Machine-learning estimates, not calculations

Within ML-HSE06, a nearest-neighbor Si_O–B_Hf pair in monoclinic hafnium oxide in P2_1/c is found to have a binding energy of the complex (B_Hf′ + Si_O^× -> (B_Hf-Si_O)′, isolated defects minus complex) of 2.68 eV.
A nearest-neighbor H_i–O_Si pair in c-silicon was studied in estimated HSE06, where its binding energy of the complex (O_Si^× + H_i^× -> (O_Si-H_i)^×, isolated defects minus complex) equals 2.25 eV.
A nearest-neighbor Ni_i–C_i pair in C (carbon) in Fd-3m was studied in ML-estimated HSE06, where its binding energy of the complex (C_i′ + Ni_i′ -> (C_i-Ni_i)′′, isolated defects minus complex) equals 2.98 eV.
Within ML-predicted HSE06, Ca on Ga's site next to interstitial vanadium (V, which isn't a vacancy) in zinc-blende GaAs in F-43m is found to have a binding energy of the complex (Ca_Ga′ + vanadium_i^•• -> (Ca_Ga-vanadium_i)^•, isolated defects minus complex) of 0.83 eV.
P on Ge's site next to S on Si's site in zinc-blende SiGe in F-43m (an ordered alloy) was studied in surrogate HSE06, where its binding energy of the complex (P_Ge^• + S_Si^× -> (P_Ge-S_Si)^•, isolated defects minus complex) equals 0.82 eV.
Within ML-estimated HSE06, a nearest-neighbor Ge_Hf–Ge_Hf pair in HfZrO4 (HZO) in Pc (ordered arrangement of the alloy atoms) is found to have a binding energy of the complex (Ge_Hf′′ + Ge_Hf′′ -> (Ge_Hf-Ge_Hf)′′′′, isolated defects minus complex) of -0.17 eV.
Within estimated HSE06, interstitial Cu next to interstitial H in zinc-blende ZnSe in F-43m is found to have a binding energy of the complex (Cu_i^• + H_i′ -> (Cu_i-H_i)^×, isolated defects minus complex) of 1.02 eV.
Within estimated HSE06, B on Zr's site next to interstitial O in monoclinic ZrO2 in P21/c is found to have a binding energy of the complex (neutral pair from neutral constituents, isolated defects minus complex) of 1.3 eV.
A nearest-neighbor Sr_Si–C_O pair in α-quartz silica was studied in surrogate HSE06, where its binding energy of the complex (C_O′ + Sr_Si′′ -> (C_O-Sr_Si)′′′, isolated defects minus complex) equals -1.29 eV.
Within ML-predicted HSE06, Na on Ga's site next to interstitial C in β-Ga2O3 in C2/m is found to have a binding energy of the complex (E_F at midgap, isolated defects minus complex) of 2.33 eV.
Within ML-estimated HSE06, Se on C's site next to a vacancy of Si in 4H-SiC in P63mc is found to have a binding energy of the complex (Se_C^• + V_Si′′ -> (Se_C-V_Si)′, isolated defects minus complex) of 5.48 eV.
A nearest-neighbor Mn_Al–Fe_Al pair in w-aluminum nitride was studied in ML-predicted HSE06, where its binding energy of the complex (Fe_Al^× + Mn_Al′ -> (Fe_Al-Mn_Al)′, isolated defects minus complex) equals 0.29 eV.
A nearest-neighbor Lu_Ga–Be_Ga pair in hexagonal gallium nitride was studied in estimated HSE06, where its binding energy of the complex (Be_Ga′ + Lu_Ga^× -> (Be_Ga-Lu_Ga)′, isolated defects minus complex) equals 0.17 eV.
Ca on Mg's site next to P on O's site in MgO in Fm-3m was studied in surrogate HSE06, where its binding energy of the complex (E_F at the VBM, isolated defects minus complex) equals 0.35 eV.
A nearest-neighbor Sc_Al–La_Al pair in sapphire (alumina) was studied in ML-predicted HSE06, where its binding energy of the complex (La_Al^× + Sc_Al′′ -> (La_Al-Sc_Al)′′, isolated defects minus complex) equals 0.73 eV.
Within ML-HSE06, a nearest-neighbor V_In–Ca_In pair in bixbyite indium oxide in Ia-3 is found to have a binding energy of the complex (Ca_In′ + V_In′′′ -> (Ca_In-V_In)′′′′, isolated defects minus complex) of -0.97 eV.
Within surrogate HSE06, a nearest-neighbor Cr_i–Ca_Ti pair in rutile (titanium dioxide) is found to have a binding energy of the complex (E_F at midgap, isolated defects minus complex) of 0.52 eV.